Predictions of a model fitted to DFT for materials that may not exist

Formula	Functional	Remark	Threshold shift [V]
a-SiO2/(Lu,Te)O_x/a-HfO2 (Lu:Te = 75:25 in the interlayer)	ML-r²SCAN	a learned potential made the glass; this method failed a lab check; the HfO2 is largely crystalline	-0.321
a-SiO2/(Ce,Be)O_x/a-HfO2 (Ce:Be = 50:50 in the interlayer)	ML-r²SCAN	a learned potential made the glass; this method failed a lab check; the HfO2 is largely crystalline	-0.324
a-SiO2/protactinium oxide/a-HfO2 heterostructure	ML-r²SCAN	a learned potential made the glass; this method failed a lab check; the HfO2 is largely crystalline	-0.213
a-SiO2/(La,Ca)O_x/a-HfO2 (La:Ca = 75:25 in the interlayer)	ML-r²SCAN	a learned potential made the glass; this method failed a lab check; the HfO2 is largely crystalline	-0.736
a-SiO2/cerium oxide/a-HfO2 heterostructure	ML-r²SCAN	a learned potential made the glass; this method failed a lab check; the HfO2 is largely crystalline	-0.486
a-SiO2/(Ho,Tc)O_x/a-HfO2 (Ho:Tc = 75:25 in the interlayer)	ML-r²SCAN	a learned potential made the glass; this method failed a lab check; the HfO2 is largely crystalline	-0.303
a-SiO2/(U,Sc)O_x/a-HfO2 (U:Sc = 75:25 in the interlayer)	ML-r²SCAN	a learned potential made the glass; this method failed a lab check; the HfO2 is largely crystalline	-0.176
amorphous SiO2/HfO2 with an oxide layer of 75% Mg and 25% Li	ML-r²SCAN	a learned potential made the glass; this method failed a lab check; the HfO2 is largely crystalline	-0.532